Surrogate-model predictions

ErMg (111)/Ca (111)
functional: surrogate r2SCAN+rVV10
interface separation energy: 1.5 J m⁻²